Machine-learning estimates, not calculations

Calculations on a Nb substitutional on Hf complexed with a Ti substitutional on Hf in o-hafnium dioxide in No. 29 with ML-predicted HSE (remark: shallow levels aren't counted) yield a transition level ε(-4/-5) measured down from the CBM of 0.07 eV.